Surrogate-model predictions for known or invented materials (not simulated directly):

Q: What does ML-r2SCAN+rVV10 with HSE06 band edges give for Gd on Cd's site in Li2CdGeTe2Se2 (C2) (in the growth that favours it most) (remark: further charges may be stable)?
A: The formation energy with Fermi level in mid gap is 1.4 eV.

Q: What does ML-r2SCAN with HSE06 band edges give for a substitutional Pm impurity at the Mg site in TlAgMgCdSe<sub>4</sub> (#82) (growth conditions most conducive to defect formation) (remark: further charges may be stable)?
A: The formation energy with Fermi level in mid gap is 0.9 eV.

Task: estimate the ML-r2SCAN with HSE06 band edges result for a vacant O site in BaRh(SO<sub>4</sub>)<sub>2</sub> (#2) (growth conditions most conducive to defect formation) (remark: further charges may be stable).
Answer: formation energy with Fermi level in mid gap 1.0 eV

Q: What does an ML model of the study of a defect (r2SCAN, against HSE06's band edges) give for H in an interstitial position in magnesium titanium oxide (Mg<sub>2</sub>Ti<sub>3</sub>O<sub>8</sub>) (#186) (remark: further charges may be stable)?
A: The defect's formation energy in mid-gap, under the growth that favours it is -0.7 eV.

Q: What does ML-r2SCAN with HSE06 band edges give for a substitutional Sn impurity at the Bi site in SrBiO<sub>2</sub>Br (#63) (growth conditions most conducive to defect formation) (remark: further charges may be stable)?
A: The formation energy with Fermi level in mid gap is 1.0 eV.

Q: What does ML-r2SCAN with HSE06 band edges give for a Mg interstitial in magnesium zinc oxide (MgZn<sub>2</sub>O<sub>3</sub>) (#44) (growth conditions most conducive to defect formation) (remark: further charges may be stable)?
A: The formation energy with Fermi level in mid gap is 1.5 eV.

Q: What does ML-r2SCAN with HSE06 band edges give for a substitutional Co impurity at the Ba site in barium gallium oxide (Ba<sub>4</sub>Ga<sub>2</sub>O<sub>7</sub>) (#14) (growth conditions most conducive to defect formation) (remark: further charges may be stable)?
A: The formation energy with Fermi level in mid gap is 1.5 eV.

Task: estimate the ML-r2SCAN with HSE06 band edges result for C on N's site in RaSrNI (R-3m) (in the growth that favours it most) (remark: further charges may be stable).
Answer: formation energy with Fermi level in mid gap 2.9 eV

Task: estimate the ML-r2SCAN with HSE06 band edges result for a vacant O site in Zn<sub>5</sub>OS<sub>4</sub> (#82) (growth conditions most conducive to defect formation) (remark: further charges may be stable).
Answer: formation energy with Fermi level in mid gap 0.9 eV

Q: What does an ML model of the study of a defect (r2SCAN, against HSE06's band edges) give for a substitutional P impurity at the S site in sodium lithium aluminum sulfide (NaLi<sub>2</sub>AlS<sub>3</sub>) (#62) (remark: further charges may be stable)?
A: The defect's formation energy in mid-gap, under the growth that favours it is 1.1 eV.

Task: estimate the ML model of the study of a defect (r2SCAN+rVV10, against HSE06's band edges) result for F on Se's site in HgZn3Se4 (Pmn21) (remark: further charges may be stable).
Answer: defect's formation energy in mid-gap, under the growth that favours it 1.1 eV

Task: estimate the ML-r2SCAN with HSE06 band edges result for an O-on-Se antisite in Zn<sub>2</sub>SeO (#1) (growth conditions most conducive to defect formation) (remark: further charges may be stable).
Answer: formation energy with Fermi level in mid gap 0.3 eV

Task: estimate the ML model of the study of a defect (r2SCAN+rVV10, against HSE06's band edges) result for a substitutional Zn impurity at the Sn site in CuSn<sub>12</sub>Te<sub>2</sub>As<sub>8</sub>Au<sub>3</sub>S<sub>6</sub> (#115) (remark: further charges may be stable).
Answer: defect's formation energy in mid-gap, under the growth that favours it 0.6 eV

Task: estimate the ML-r2SCAN with HSE06 band edges result for a substitutional Sb impurity at the Ge site in Ca<sub>2</sub>Mg<sub>2</sub>GeSi (#99) (growth conditions most conducive to defect formation) (remark: further charges may be stable).
Answer: formation energy with Fermi level in mid gap 0.2 eV

Q: What does ML-r2SCAN with HSE06 band edges give for a substitutional N impurity at the Ta site in Sr<sub>3</sub>Ta<sub>6</sub>Si<sub>4</sub>O<sub>26</sub> (#189) (growth conditions most conducive to defect formation) (remark: further charges may be stable)?
A: The formation energy with Fermi level in mid gap is 6.0 eV.

Q: What does ML-r2SCAN+rVV10 with HSE06 band edges give for a substitutional N impurity at the Se site in Ga<sub>2</sub>SiSe (#122) (growth conditions most conducive to defect formation) (remark: further charges may be stable)?
A: The formation energy with Fermi level in mid gap is 2.2 eV.

Q: What does ML-r2SCAN with HSE06 band edges give for a substitutional O impurity at the Se site in Rh<sub>2</sub>Ge<sub>3</sub>Se<sub>3</sub> (#148) (growth conditions most conducive to defect formation) (remark: further charges may be stable)?
A: The formation energy with Fermi level in mid gap is 1.7 eV.

Q: What does ML-r2SCAN+rVV10 with HSE06 band edges give for La on Sr's site in SrGa2S4 (Fddd) (in the growth that favours it most) (remark: further charges may be stable)?
A: The formation energy with Fermi level in mid gap is -0.1 eV.

Q: What does an ML model of the study of a defect (r2SCAN+rVV10, against HSE06's band edges) give for Na in an interstitial position in Ag<sub>2</sub>SiTe<sub>2</sub>O (#36) (remark: further charges may be stable)?
A: The defect's formation energy in mid-gap, under the growth that favours it is 1.4 eV.

Task: estimate the ML model of the study of a defect (r2SCAN+rVV10, against HSE06's band edges) result for a substitutional In impurity at the Cd site in zinc cadmium sulfide (ZnCd<sub>2</sub>S<sub>3</sub>) (#9) (remark: further charges may be stable).
Answer: defect's formation energy in mid-gap, under the growth that favours it -0.5 eV

Task: estimate the ML-r2SCAN with HSE06 band edges result for a vacant Ge site in Ge<sub>3</sub>N<sub>4</sub> (#220) (growth conditions most conducive to defect formation) (remark: further charges may be stable).
Answer: formation energy with Fermi level in mid gap 7.3 eV

Task: estimate the ML-r2SCAN with HSE06 band edges result for a substitutional In impurity at the Te site in BaGeTeO<sub>6</sub> (#149) (growth conditions most conducive to defect formation) (remark: further charges may be stable).
Answer: formation energy with Fermi level in mid gap 4.6 eV

Task: estimate the ML-r2SCAN with HSE06 band edges result for P vacancy in LiMnP (Pnma) (in the growth that favours it most) (remark: further charges may be stable).
Answer: formation energy with Fermi level in mid gap 1.8 eV

Q: What does ML-r2SCAN+rVV10 with HSE06 band edges give for a vacant S site in sodium lanthanum plutonium sulfide (Na<sub>2</sub>LaPuS<sub>4</sub>) (#10) (growth conditions most conducive to defect formation) (remark: further charges may be stable)?
A: The formation energy with Fermi level in mid gap is 1.0 eV.